# Properties predicted by machine learning for possibly hypothetical materials (not simulated directly)

Ba3BeHgBi2Se8 (Amm2, no. 38), temp. 300 K by ML-r²SCAN+rVV10 -> κ_lat without phonon-isotope scattering 0.63 W m-1 K-1
Mg15Al6Ga9Cu5 (Cmmm, no. 65) by ML-r2SCAN meta-GGA -> predicted band gap Eg 0.00 eV
a-Zn-Ta-Al-Sn-O (cation ratio Zn:Ta:Al:Sn = 47:26:14:13) by ML-r²SCAN+rVV10 (remark: a learned potential made the glass) -> volumetric mass density 6.42 g/cm^3
Rh5Ir3 (P6122, no. 178), Vac_{Ir}^0, Ir-rich by ML-r2SCAN meta-GGA -> E_form 1.64 eV